Machine-learning estimates, not calculations

crystal & method & remark & work of separation [J/m²] \\
\hline
Co(0001) on Ta-terminated ε-TaN-type TaN(0001) & surrogate r²SCAN+rVV10 & this method has passed no lab check, and failed one on pairs that react & 5.69 \\